Surrogate-model predictions

compound & functional & work per unit area to separate the interface into two free surfaces [J m⁻²] \\
\hline
C2/m TaSb$_{2}$(001)/C2/c Cu$_{6}$Sn$_{5}$(100) junction & estimated r²SCAN+rVV10 & 2.43 \\